Estimated by a model fitted to DFT

estimated HSE06 run on 4H-CSi, Cl_Si-S_Si associate finished: association energy (Cl_Si^{+1} + S_Si^{+2} -> (Cl_Si-S_Si)^{+3}, energy released on pairing) = 0.02 eV
ML-estimated HSE06 run on monoclinic HfO2 (P2_1/c), Nb_Hf-W_Hf associate finished: association energy (Nb_Hf^{+1} + W_Hf^{+2} -> (Nb_Hf-W_Hf)^{+3}, energy released on pairing) = -0.23 eV